{"formula": "Ga3CuBa", "sg": "Cmcm, orthorhombic", "xc": "ML-r²SCAN+rVV10", "transverse sound speed [km/s]": 2.25}
{"formula": "Ba2GeO3F2", "sg": "Pnma", "xc": "ML-r2SCAN", "transverse sound speed [km/s]": 2.29}
{"formula": "ZrZnAs2O8", "sg": "P2, monoclinic", "xc": "ML-r2SCAN", "transverse sound speed [km/s]": 3.11}
{"formula": "PdIrZr2", "sg": "R3m, rhombohedral", "xc": "ML-r2SCAN", "transverse sound speed [km/s]": 1.95}
{"formula": "PdPbBr6", "sg": "Pnma, orthorhombic", "xc": "ML-r²SCAN+rVV10", "transverse sound speed [km/s]": 1.24}
{"formula": "CoSrP", "sg": "P213, cubic", "xc": "ML-r2SCAN", "transverse sound speed [km/s]": 2.79}
{"formula": "Co4Fe2P3", "sg": "P4/mmm, tetragonal", "xc": "ML-r²SCAN+rVV10", "transverse sound speed [km/s]": 3.70}
{"formula": "La3In5Se12", "sg": "Ia-3d", "xc": "ML-r²SCAN+rVV10", "transverse sound speed [km/s]": 1.94}